These calculated values have been blurred a little, so none is exact.

Our approximate r2SCAN estimate of the segregation energy (from the interior of Si) for B substituting for Ge or Si at the Si0.5Ge0.5/Si(111) heterointerface (1.95×10¹⁴ atoms/cm²) (remark: the alloy is an ordered stand-in) is about -0.17 eV.
For Sn in place of Al or Ga at the interface of Al0.25Ga0.75N on GaN(0001) (0.95×10¹⁴ per cm²), we find the approximate r2SCAN segregation energy (from the interior of GaN) to be 0.06 eV.
In the approximate HSE06 description of Be substituting for Ge or Si at the Si0.75Ge0.25/Si(110) heterointerface (1.19×10¹⁴ atoms/cm²) (remark: the alloy is an ordered stand-in), the segregation energy (from the interior of Si0.75Ge0.25) is 0.09 eV.
For a system consisting of O substituting for N at the In0.25Ga0.75N/GaN(0001) heterointerface (2.85×10¹⁴ atoms/cm²), the approximate r2SCAN segregation energy (from the interior of In0.25Ga0.75N) is about 0.02 eV.
Property: segregation energy (from the interior of In0.5Al0.5As); system: iron substituted for aluminum or indium at the interface between In0.5Al0.5As and the InP(001) substrate (1.43×10¹⁴ atoms/cm²); approximate r2SCAN value: -0.18 eV.
Going by approximate HSE06, the segregation energy (from the interior of Si) for the Si0.5Ge0.5/Si(110) heterojunction with Br incorporated interstitially at the interface (1.19×10¹⁴ atoms/cm²) (remark: another sort of site lies lower; the alloy is an ordered stand-in) should be about -0.22 eV.
The approximate r2SCAN segregation energy (from the interior of Si) for substitutional N on Ge or Si sites at the Ge/Si(110) interface (1.59×10¹⁴ atoms/cm²) (remark: another sort of site lies lower) is about -0.11 eV.
For oxygen substituted for arsenic or phosphorus at the interface between In0.5Ga0.5P and the GaAs(001) substrate (0.78×10¹⁴ atoms/cm²), the segregation energy (from the interior of In0.5Ga0.5P) at the approximate r2SCAN level of theory is about 0.0 eV.
Q: What is the approximate r2SCAN segregation energy (from the interior of Al0.25Ga0.75As) for zinc substituted for aluminum or gallium at the interface between Al0.25Ga0.75As and the GaAs(001) substrate (0.78×10¹⁴ atoms/cm²)? A: about -0.08 eV.
Density functional theory with approximate HSE06 puts the segregation energy (from the interior of Si) for substitutional C on Ge or Si sites at the Ge/Si(111) interface (1.95×10¹⁴ atoms/cm²) at about -0.04 eV.
Here the segregation energy (from the interior of In0.5Ga0.5As) for Ge in place of Al, Ga or In at the interface of In0.5Al0.5As on In0.5Ga0.5As(001) (1.44×10¹⁴ per cm²) is given by approximate r2SCAN as -0.1 eV.
Going by approximate r2SCAN, the segregation energy (from the interior of Si0.5Ge0.5) for P in place of Ge or Si at the interface of Si0.5Ge0.5 on Ge(001) (0.78×10¹⁴ per cm²) (remark: the alloy is an ordered stand-in) should be about 0.1 eV.
The approximate r2SCAN number for the segregation energy (from the interior of Si0.25Ge0.75) of Cl as an interstitial at the interface of Ge on Si0.25Ge0.75(001) (1.59×10¹⁴ per cm²) (remark: another sort of site lies lower; the alloy is an ordered stand-in) is -0.01 eV.
Density functional theory with approximate r2SCAN puts the segregation energy (from the interior of GaN) for boron substituted for aluminum or gallium at the interface between Al0.25Ga0.75N and the GaN(0001) substrate (0.71×10¹⁴ atoms/cm²) at about 0.00 eV.
Next is boron substituted for gallium or indium at the interface between In0.5Ga0.5P and the GaAs(001) substrate (0.78×10¹⁴ atoms/cm²), where approximate r2SCAN puts the segregation energy (from the interior of In0.5Ga0.5P) at about -0.1 eV.
For a system consisting of Zn substituting for Ge or Si at the Si0.5Ge0.5/Si(111) heterointerface (1.95×10¹⁴ atoms/cm²) (remark: the alloy is an ordered stand-in), the approximate HSE06 segregation energy (from the interior of Si) is -0.43 eV.
For substitutional Se on Ge or Si sites at the Si0.5Ge0.5/Ge(001) interface (1.55×10¹⁴ atoms/cm²) (remark: the alloy is an ordered stand-in), the segregation energy (from the interior of Ge) at the approximate r2SCAN level of theory is about -0.22 eV.
The approximate HSE06 value of the segregation energy (from the interior of GaAs) for zinc substituted for aluminum or gallium at the interface between AlAs and the GaAs(001) substrate (1.56×10¹⁴ atoms/cm²) is 0.06 eV.
